Values estimated by a neural network for possibly hypothetical materials (not first-principles results).

compound  space group  functional  result
Co3Ge2Pt3W4  C2/m  ML-r2SCAN  ħω_p 2.55 eV
Cu4LaSn  Cmmm  ML-r2SCAN  ħω_p 4.83 eV
V12WOs3  Cmmm  ML-r2SCAN  ħω_p 5.25 eV
LuPd2In  P-6  ML-r2SCAN  ħω_p 4.58 eV
InMgPd  Cmce  ML-r2SCAN  ħω_p 5.05 eV
Mg4Sn2Sr  P42/mnm  ML-r2SCAN+rVV10  ħω_p 3.00 eV
Co2HfSc  Fm-3m  ML-r2SCAN, from the Fermi surface  mean free-carrier plasma frequency ωpl 4.66 eV
BiLa4Se2Sn  P2/m  ML-r2SCAN+rVV10  ħω_p 2.96 eV
Ga4MnPtY2  Amm2  ML-r2SCAN  ħω_p 2.80 eV
Ag3As2Ba2Bi2Zn  Pmma  ML-r2SCAN+rVV10  ħω_p 3.60 eV
CaP4Ru6  P-6m2  ML-r2SCAN  ħω_p 3.29 eV
Pd2Ta2Ti2YZn6  Fm-3m  ML-r2SCAN  ħω_p 2.11 eV
Ga4MnRu5  P4/mmm  ML-r2SCAN  ħω_p 4.86 eV
Al4Cr3RhSr2  P-4m2  ML-r2SCAN  ħω_p 2.54 eV
As6Bi2Sc8Se2Sn  P4/mmm  ML-r2SCAN+rVV10  ħω_p 3.24 eV
LiMg3In9  C2/m  ML-r2SCAN  ħω_p 6.69 eV
Ag3AlGe2  Pmma  ML-r2SCAN  ħω_p 5.40 eV
Hf2NbGaPd2  Pmma  ML-r2SCAN  ħω_p 3.62 eV
Co2HoSb2Y  Pnma  ML-r2SCAN  ħω_p 1.40 eV
CuGe2RhSr  I-4m2  ML-r2SCAN  ħω_p 4.90 eV
Ir2Sn5Zn3  P-3  ML-r2SCAN  ħω_p 3.54 eV
Fe8Ga2Mn8Sr3Y3  C2/m  ML-r2SCAN  ħω_p 1.54 eV
Cu10Ga5Sc2Y2Zn8  R-3  ML-r2SCAN  ħω_p 3.69 eV
CaY3Mg6Sn4Pd6  P4/mmm  ML-r2SCAN  ħω_p 3.80 eV
Co2LaZn2  C2/m  ML-r2SCAN  ħω_p 2.71 eV
Sc5Mn6Au9  Pm-3m  ML-r2SCAN  ħω_p 4.26 eV
CaZr2Zn3  P4/mmm  ML-r2SCAN  ħω_p 2.84 eV
Am2AtO2  P4/mmm  ML-r2SCAN+U  ħω_p 0.74 eV
Nb2Re2C3  C2/m  ML-r2SCAN  ħω_p 4.04 eV
Ca4NTe2  P-31m  ML-r2SCAN+rVV10  ħω_p 1.74 eV
Al2GeMn8Rh4Sn  I4mm  ML-r2SCAN  ħω_p 2.57 eV
CeBe5  P-3m1  ML-r2SCAN  ħω_p 2.94 eV